Estimated by a model fitted to DFT

Task: estimate the estimated r²SCAN+rVV10 result for a film of CsCuO (110) (Cmcm) on CuAlO2 (11-20) (P6_3/mmc).
Answer: work of separation W_sep 0.47 J/m²

Task: estimate the estimated r²SCAN+rVV10 result for a film of ScPd3 (110) (Pm-3m) on ScN (100) (Fm-3m) (remark: this method failed a lab check: work of separation).
Answer: work of separation W_sep 1.98 J/m²

Q: What does estimated r²SCAN+rVV10 give for a film of Sn (110) (I4_1/amd) on TbHg (100) (Pm-3m)?
A: The work of separation W_sep is 2.41 J/m².

Task: estimate the estimated r²SCAN+rVV10 result for a film of SrAg5 (0001) (P6/mmm) on NbO (100) (Pm-3m).
Answer: work of separation W_sep 2.19 J/m²